orthorhombic C3N3O4Sc10 [Immm, orthorhombic] / ML-r2SCAN meta-GGA / phonon-limited resistivity at 300 K 17.6 μΩ cm
Ta(110) on W-ended WC(0001) (tungsten carbide structure) / ML-r2SCAN+rVV10 (remark: this method failed a lab check) / work of separation 5.60 J/m²
monoclinic Hf4LiRbS12Sc2 [C2/m, monoclinic], V_S^{×}, S-rich regime / ML-r2SCAN meta-GGA / formation energy 4.26 eV
cubic Cr5O16P2S2 [Fd-3, cubic], temperature: 300 K / ML-r2SCAN+U / isotopically pure lattice thermal conductivity 5.9 W/(m K)
orthorhombic AlNOZn [Pmn2_1, orthorhombic], V_O^{×}, O-rich regime / ML-r2SCAN+rVV10 / formation energy 5.92 eV
rhombohedral In3Tm3Zr10 [R3m, rhombohedral] / ML-r2SCAN meta-GGA / formation energy -0.17 eV/atom
orthorhombic Cs2F12KV [Pnn2, orthorhombic], Vac_F / ML-HSE06 hybrid DFT (remark: further charges may be stable) / transition level above valence band (0/-1) 3.32 eV
rhombohedral C3Mn26Si10Y(12-35) surface [R-3m, rhombohedral] / ML-r2SCAN meta-GGA / work function 4.08 eV